Machine-learning estimates, not calculations

Crystal	Space group	Case	Method	Result
4H-SiC	P63mc	As on Si's site next to interstitial vanadium (V, which isn't a vacancy)	ML-estimated DFT-HSE06	binding energy (neutral pair from neutral constituents, positive if bound) 0.97 eV
monoclinic ZrO2	P21/c	In-on-Zr substitution immediately neighbouring Ti occupying one Zr site	ML-estimated HSE06	binding energy with the Fermi level at mid-gap 0.14 eV
HfZrO4	Pc	1NN complex of the V_O defect with Ca substituting for Hf, an ordered alloy	ML-estimated HSE06	binding energy of the -1 complex 0.89 eV
Ge	-	N on a lattice site paired with an interstitial vanadium atom	ML-estimated HSE	binding energy for N_Ge[−] + vanadium_i[+] → (N_Ge–vanadium_i)[0] (energy cost of separating the pair) 1.85 eV
h-BN	P63/mmc	complex of Re at a site normally held by B and a vacancy on the N sublattice at nearest-neighbour separation	ML-predicted HSE06	binding energy (positive if they attract) (Re_B(0) + v_N(+1) → Re_B–v_N(+1)) 4.25 eV
zinc-blende ZnSe	-	Lu_Zn-O_Se pair	surrogate HSE06	binding energy of the complex formed via Lu_Zn(+1) + O_Se(0) → Lu_Zn–O_Se(+1) 0.4 eV
hexagonal GaN	-	nearest-neighbor pair of a Cl interstitial and a Sc_Ga substitution	surrogate HSE06	fixed-charge binding energy for Sc_Ga(0) + Cl_i(-1) → Sc_Ga–Cl_i(-1) 0.66 eV
bixbyite In2O3	Ia-3	Br_O-F_i complex	ML-estimated HSE06	energy released by the reaction Br_O(+2) + F_i(0) → Br_O–F_i(+2) 1.22 eV
alpha-quartz SiO2	P3221	extra, interstitial Cu atom next to an extra, interstitial Li atom	ML-predicted HSE06	charge-neutral pair binding energy 4.14 eV
monoclinic HfO2	P21/c	P_Hf-Ti_Hf pair	estimated HSE06	reaction energy gain for P_Hf(-1) + Ti_Hf(-1) → P_Hf–Ti_Hf(-2) 0.1 eV
silicon	-	substitutional platinum on the silicon sublattice paired with an extra, interstitial cobalt atom	ML-estimated HSE06	binding energy of the neutral pair 1.24 eV
beta-Ga2O3	-	Cu on Ga's site next to P on O's site	ML-predicted HSE06	charge-conserving binding energy for Cu_Ga(0) + P_O(+4) → Cu_Ga–P_O(+4) 4.13 eV
wurtzite AlN	-	C on N's site next to Si on N's site	surrogate HSE06	pair binding energy (C_N(-1) + Si_N(-1) → C_N–Si_N(-2)) -0.33 eV
zinc-blende GaAs	F-43m	nearest-neighbor pair of an extra, interstitial Ga atom and an extra, interstitial Fe atom	surrogate HSE06	complex binding energy for total charge +1 0.41 eV
diamond	-	N on C's site next to Si on C's site	estimated HSE06	complex binding energy, N_C(-1) + Si_C(0) → N_C–Si_C(-1) 1.3 eV
rhombohedral LaAlO3	-	substitutional La on the Al sublattice paired with Zn in place of one La atom	surrogate HSE06	complex binding energy with E_F at the conduction band's bottom 0.46 eV
bulk 2H-MoS2	-	substitutional I on the S sublattice paired with a S vacancy	surrogate HSE06	pair binding energy for a Fermi level at the valence band's top 0.19 eV
Si2N2O	Cmc21	F on O's site next to interstitial Li	ML-estimated HSE06	binding energy with the Fermi level at the valence band's top -0.79 eV
rutile GeO2	-	Cu_Ge-V_Ge pair	ML-predicted HSE06	fixed-charge binding energy (q = -4) -0.09 eV
theta-Al2O3	C2/m	Hf on Al's site next to La on Al's site	ML-estimated HSE06	complex binding energy, Hf_Al(+1) + La_Al(0) → Hf_Al–La_Al(+1) 0.21 eV